Predictions of a model fitted to DFT for materials that may not exist:

At the ML-DFT-PBEsol level, TiIrC2 (P4/nmm) shows a shear modulus G of 164 GPa.
At the ML-DFT (r2SCAN) level, BaTc3W3O12 (Cc) shows a shear modulus G of 81 GPa.
According to ML-DFT (r2SCAN), Fe7Co28Si5B2 (P-6m2) has a shear modulus G of 90 GPa.
At the ML-DFT (r2SCAN) level, Nb2V4Zn18As2P (P6/mmm) shows a shear modulus G of 69 GPa.
At the ML-r2SCAN+rVV10 level, RbTlCdSe3 (Cc) shows a shear modulus G of 10 GPa.
At the ML-DFT (r2SCAN) level, Ta3NbAlGaC2 (P3m1) shows a shear modulus G of 126 GPa.
At the ML-DFT (r2SCAN) level, NiPd3S (R-3c) shows a shear modulus G of 39 GPa.
According to ML-DFT (r2SCAN), La5Zn2Ga8Cu3 (P-1) has a shear modulus G of 41 GPa.
At the ML-r2SCAN+rVV10 level, CuMg2GaSe4 (I-42m) shows a shear modulus G of 21 GPa.
At the ML-DFT (r2SCAN) level, Zn2In2F7 (C2/m) shows a shear modulus G of 21 GPa.
At the ML-r2SCAN+rVV10 level, Bi4MgO7 (P-3m1) shows a shear modulus G of 30 GPa.
At the ML-DFT (r2SCAN) level, Ca3Be2Si3 (Cmcm) shows a shear modulus G of 49 GPa.
At the ML-DFT (r2SCAN) level, Ca4AlZnAgGe3Pd4 (P4/mmm) shows a shear modulus G of 32 GPa.
At the ML-r2SCAN+rVV10 level, HgRe2O8 (C2/c) shows a shear modulus G of 13 GPa.
According to ML-DFT (r2SCAN), Pr2MgIn2Ga4Hg8 (I-4) has a shear modulus G of 16 GPa.
At the ML-r2SCAN+rVV10 level, Co3CrSe4 (P-43m) shows a shear modulus G of 23 GPa.